Surrogate-model predictions:

compound	symmetry	functional	absorption of a small sphere in water (400 to 700 nm) [μm²/μm³]
In4AgMg2Ca	R-3m	ML-r2SCAN	10.6
PbPd2Nb	Fm-3m	ML-r2SCAN	11.6